Approximate values from a learned model for materials that may not exist.

ML-r²SCAN run on crystalline WZr/a-Al2O3 interface (remark: a learned potential made the glass; this method failed a lab check) finished: effective work function of the metal on the dielectric = 3.77 eV